Surrogate-model predictions for real and hypothetical materials (not first-principles results).

| formula | theory | remark | result |
|---|---|---|---|
| amorphous B0.53Ga0.33Te0.14O1.57 | ML-r2SCAN+rVV10 | a learned potential made the glass | Young's modulus 49.7 GPa |
| amorphous Si0.62Sr0.2Al0.18OxNy (N/(N+O) = 0.4) | ML-r²SCAN | a learned potential made the glass | estimated E_g including tail states 3.36 eV |